Neural-network predictions for possibly hypothetical materials

ML-r2SCAN run on Au3CoMg4 (space group P4/mmm, tetragonal) finished: ε″ (interband, 5 eV) = 3.24
ML-r2SCAN run on Pt6Ga9Zn4Y3La3Ca (space group Pm, monoclinic) finished: ε″ (interband, 5 eV) = 7.90
ML-r2SCAN run on In4RhPr (space group Cmcm, orthorhombic) finished: ε″ (interband, 5 eV) = 7.02
ML-r2SCAN run on Nb4C2IrS (space group P-6m2, hexagonal) finished: ε″ (interband, 5 eV) = 11.4
ML-r2SCAN run on W3Cu2Y3 (space group Cmcm, orthorhombic) finished: ε″ (interband, 5 eV) = 8.18
ML-r2SCAN+rVV10 run on Sn5ScSbTe5 (space group Imm2, orthorhombic) finished: ε″ (interband, 5 eV) = 4.22
ML-r2SCAN run on Os3LaGe (space group Cmcm, orthorhombic) finished: ε″ (interband, 5 eV) = 10.5
ML-r2SCAN run on Sn2Al2Mg3 (space group C2/m, monoclinic) finished: ε″ (interband, 5 eV) = 3.68
ML-r2SCAN run on IrCoAlHf (space group F-43m, cubic) finished: ε″ (interband, 5 eV) = 14.0
ML-r2SCAN run on ZnIrCoAl (space group F-43m, cubic) finished: ε″ (interband, 5 eV) = 6.69
ML-r2SCAN run on NiRhCuGe (space group F-43m) finished: ε″ (interband, 5 eV) = 7.33
ML-r2SCAN+rVV10 run on Si4Ni15Ge3S2 (space group Amm2) finished: ε″ (interband, 5 eV) = 7.81
ML-r2SCAN run on Ni5Ga2Zn (space group I4/mmm) finished: ε″ (interband, 5 eV) = 10.3
ML-r2SCAN run on LaAlAg2Au2 (space group Pm) finished: ε″ (interband, 5 eV) = 6.48
ML-r2SCAN run on Ca2CuSb6 (space group P-3m1) finished: ε″ (interband, 5 eV) = 5.70
ML-r2SCAN run on Rh7Sr4P6 (space group Im-3m, cubic) finished: ε″ (interband, 5 eV) = 6.18
ML-r2SCAN+rVV10 run on CrMn6Li2Te10F5 (space group P-42m, tetragonal) finished: ε″ (interband, 5 eV) = 5.66
ML-r2SCAN run on InZn2La2 (space group Cmmm, orthorhombic) finished: ε″ (interband, 5 eV) = 7.31
ML-r2SCAN run on Cu2Ti20Li3N15 (space group P4/mbm, tetragonal) finished: ε″ (interband, 5 eV) = 6.98
ML-r2SCAN run on Cu2Al2Ge (space group P63/mmc) finished: ε″ (interband, 5 eV) = 5.90
ML-r2SCAN run on Fe4Dy2Ca3 (space group C2/m, monoclinic) finished: ε″ (interband, 5 eV) = 3.86
ML-r2SCAN run on In4CuLi (space group Cm, monoclinic) finished: ε″ (interband, 5 eV) = 2.76
ML-r2SCAN run on Cu3PtPd (space group C2/m, monoclinic) finished: ε″ (interband, 5 eV) = 5.39
ML-r2SCAN run on Pd3Zr2Y (space group P4/mmm, tetragonal) finished: ε″ (interband, 5 eV) = 11.9
ML-r2SCAN run on CrFe2PtAs (space group P4/mmm) finished: ε″ (interband, 5 eV) = 8.8
ML-r2SCAN run on ScAu2Zn (space group P63/mmc) finished: ε″ (interband, 5 eV) = 7.43
ML-r2SCAN run on AlGa2Ir2 (space group Immm, orthorhombic) finished: ε″ (interband, 5 eV) = 10.9
ML-r2SCAN run on Ga41Mo8 (space group R-3, rhombohedral) finished: ε″ (interband, 5 eV) = 12.1
ML-r2SCAN run on Zn2AuMgY4 (space group R-3m, rhombohedral) finished: ε″ (interband, 5 eV) = 5.66
ML-r2SCAN run on In2ZnTi2 (space group Cmmm, orthorhombic) finished: ε″ (interband, 5 eV) = 12.8
ML-r2SCAN run on Pd5Sn2Ni5Sr3 (space group P-62m, hexagonal) finished: ε″ (interband, 5 eV) = 4.90
ML-r2SCAN run on La3S2 (space group R-3m, rhombohedral) finished: ε″ (interband, 5 eV) = 4.50